Estimated by a model fitted to DFT

Q: What does ML-r2SCAN+rVV10 give for Ru(0001) in contact with CaWO4(112) (scheelite type) (remark: this method failed a lab check: a work of adhesion's change between two substrates)?
A: The reversible work per unit area to separate the interface into two free surfaces is 0.94 J m⁻².

Task: estimate the ML-r2SCAN+rVV10 result for Sr3Ti2O7(001) [I4/mmm]/Ca3BN3(110) [P4/mmm].
Answer: work per unit area to separate the interface into two free surfaces 0.69 J m⁻²

Task: estimate the ML-r2SCAN+rVV10 result for PtCoO2(11-20) [R-3m]/Fe(110) [Im-3m].
Answer: work per unit area to separate the interface into two free surfaces 3.23 J m⁻²

Q: What does ML-r2SCAN+rVV10 give for TiGe2(010) [Fddd]/Pd13Te3(111) [Fd-3m]?
A: The work per unit area to separate the interface into two free surfaces is 3.1 J m⁻².

Q: What does ML-r2SCAN+rVV10 give for CuTe(001) [Pmmn]/ZrW2(110) [Fd-3m]?
A: The work per unit area to separate the interface into two free surfaces is 2.42 J m⁻².

Task: estimate the ML-r2SCAN+rVV10 result for PdCu3(100) [Pm-3m]/BaMoO3(100) [Pm-3m].
Answer: work per unit area to separate the interface into two free surfaces 1.9 J m⁻²

Task: estimate the ML-r2SCAN+rVV10 result for Nb6C5(11-1) [C2/m]/CrO2(101) [P4_2/mnm].
Answer: work per unit area to separate the interface into two free surfaces 3.45 J m⁻²

Q: What does ML-r2SCAN+rVV10 give for Ni3C(01-12) [R-3c]/Bi4Te3(10-14) [R-3m] (remark: this method failed a lab check: work of separation)?
A: The work per unit area to separate the interface into two free surfaces is 2.55 J m⁻².

Q: What does ML-r2SCAN+rVV10 give for CoGa(111) [Pm-3m]/Co2FeAl(111) [Fm-3m]?
A: The work per unit area to separate the interface into two free surfaces is 5.57 J m⁻².

Q: What does ML-r2SCAN+rVV10 give for La2O3(0001) [P-3m1]/PbTiO3(100) [P4mm]?
A: The work per unit area to separate the interface into two free surfaces is 1.57 J m⁻².

Q: What does ML-r2SCAN+rVV10 give for WB(001) [I4_1/amd]/CuCl(110) [F-43m] (remark: this method failed a lab check: work of separation)?
A: The work per unit area to separate the interface into two free surfaces is 1.42 J m⁻².

Q: What does ML-r2SCAN+rVV10 give for VIr3(110) [Pm-3m]/La2Si2O7(011) [P2_1/c] (remark: this method failed a lab check: work of separation)?
A: The work per unit area to separate the interface into two free surfaces is 1.62 J m⁻².

Task: estimate the ML-r2SCAN+rVV10 result for Mo(110) in contact with Nb-terminated Nb2AlC(0001) (211 MAX type) (remark: this method has passed no lab check, and failed one on pairs that react).
Answer: reversible work per unit area to separate the interface into two free surfaces 5.39 J m⁻²

Q: What does ML-r2SCAN+rVV10 give for Cu(111) [Fm-3m]/ZrMo2(100) [Fd-3m]?
A: The work per unit area to separate the interface into two free surfaces is 3.45 J m⁻².

Task: estimate the ML-r2SCAN+rVV10 result for WC(10-11) [P-6m2]/Ni2Si(100) [Pnma].
Answer: work per unit area to separate the interface into two free surfaces 4.76 J m⁻²

Q: What does ML-r2SCAN+rVV10 give for CuPd(110) in contact with MoN(0001) (δ-MoN type) (remark: this method has passed no lab check, and failed one on pairs that react)?
A: The reversible work per unit area to separate the interface into two free surfaces is 2.64 J m⁻².

Q: What does ML-r2SCAN+rVV10 give for P63/mmc V2GaC(0001) on Fd-3m YRh2(110)?
A: The work per unit area to separate the interface into two free surfaces is 4.55 J m⁻².

Task: estimate the ML-r2SCAN+rVV10 result for TiW(100) [Fd-3m] [bcc (100)]/Pb3O4(100) [Pbam] (remark: this method failed a lab check: work of separation).
Answer: work per unit area to separate the interface into two free surfaces 3.77 J m⁻²

Task: estimate the ML-r2SCAN+rVV10 result for CuInS2(110) [I-42d]/AlInP2(100) [P-4m2] [zincblende (110)].
Answer: work per unit area to separate the interface into two free surfaces 1.75 J m⁻²

Q: What does ML-r2SCAN+rVV10 give for Co(0001) in contact with TiSi(110) (FeB type) (remark: this method has passed no lab check, and failed one on pairs that react)?
A: The reversible work per unit area to separate the interface into two free surfaces is 3.5 J m⁻².

Q: What does ML-r2SCAN+rVV10 give for Sr(111) in contact with TaSi2(0001) (C40 type) (remark: this method has passed no lab check, and failed one on pairs that react)?
A: The reversible work per unit area to separate the interface into two free surfaces is 1.93 J m⁻².

Q: What does ML-r2SCAN+rVV10 give for Be(0001) in contact with Mo2C(110) (ζ-Fe2N type) (remark: this method has passed no lab check, and failed one on pairs that react)?
A: The reversible work per unit area to separate the interface into two free surfaces is 3.89 J m⁻².

Task: estimate the ML-r2SCAN+rVV10 result for TmIn3(110) [Pm-3m]/CsS(011) [Immm] (remark: this method failed a lab check: work of separation).
Answer: work per unit area to separate the interface into two free surfaces 0.67 J m⁻²

Task: estimate the ML-r2SCAN+rVV10 result for R-3 In6WO12(0001) on Fm-3m K2Se(111).
Answer: work per unit area to separate the interface into two free surfaces 0.49 J m⁻²

Q: What does ML-r2SCAN+rVV10 give for Fm-3m ThP(100) on Im-3m Li(100)?
A: The work per unit area to separate the interface into two free surfaces is 1.06 J m⁻².

Q: What does ML-r2SCAN+rVV10 give for InSe(0001) [P-6m2]/Mg3Sb2(0001) [P-3m1]?
A: The work per unit area to separate the interface into two free surfaces is 0.37 J m⁻².

Q: What does ML-r2SCAN+rVV10 give for LaRu2(100) [Fd-3m]/Ta(110) [Im-3m]?
A: The work per unit area to separate the interface into two free surfaces is 4.26 J m⁻².

Task: estimate the ML-r2SCAN+rVV10 result for Mo2N(101) [I4_1/amd]/GaN(110) [F-43m] (remark: this method failed a lab check: work of separation).
Answer: work per unit area to separate the interface into two free surfaces 3.76 J m⁻²

Q: What does ML-r2SCAN+rVV10 give for Ni(110) [Fm-3m]/CaMg2Bi2(10-11) [P-3m1] (remark: this method failed a lab check: work of separation)?
A: The work per unit area to separate the interface into two free surfaces is 1.9 J m⁻².

Q: What does ML-r2SCAN+rVV10 give for Sr(001) in contact with La-terminated La2SiO5(010) (X1 oxyorthosilicate type) (remark: this method failed a lab check: a work of adhesion's change between two substrates)?
A: The reversible work per unit area to separate the interface into two free surfaces is 0.74 J m⁻².

Q: What does ML-r2SCAN+rVV10 give for Pb(111) [Fm-3m]/ZnGeP2(101) [I-42d] (remark: this method failed a lab check: work of separation)?
A: The work per unit area to separate the interface into two free surfaces is 0.95 J m⁻².

Task: estimate the ML-r2SCAN+rVV10 result for Ir2Si(001) [Pnma]/NdNbO4(22-1) [C2/c] (remark: this method failed a lab check: work of separation).
Answer: work per unit area to separate the interface into two free surfaces 1.34 J m⁻²